Estimates for ideal, clean interfaces

tetragonal TiAl(001)/C15 YNi2(100) stack by ML-predicted r2SCAN+rVV10 -> work of interfacial separation 3.72 J/m2
cubic CdSe(110)/cubic Li2Se(110) stack by ML-predicted r2SCAN+rVV10 -> work of interfacial separation 0.98 J/m2
hexagonal Tm(0001)/orthorhombic LaOS(110) stack by ML-predicted r2SCAN+rVV10 (remark: this method failed a lab check: work of separation) -> work of interfacial separation 2.87 J/m2
CoAl(110) on SnO2(101) (rutile structure) by ML-predicted r2SCAN+rVV10 (remark: this method failed a lab check: a work of adhesion's change between two substrates) -> work of separation (WoS) 2.71 J/m2